ML estimates for real and hypothetical materials

Calculations on orthorhombic VB(010)/tetragonal ZnGa₂Se₄(001), fit 3 with ML-r²SCAN+rVV10 with HSE06 band edges (remark: this method failed a lab check) yield an electron barrier of 0.93 eV.

Calculations on magnesium palladium selenide (MgPd₃Se₆) (R3, #146) with ML-r2SCAN yield a formation energy of -0.45 eV per atom.

Calculations on magnesium copper zinc silicide (MgCu₃ZnSi) (R3m, #160) with ML-r2SCAN yield a plasma frequency of 5.80 eV.

Calculations on the Ni-Co-In compound NiCoIn₄ (C2/m, #12) with ML-r2SCAN yield a plasma frequency of 3.66 eV.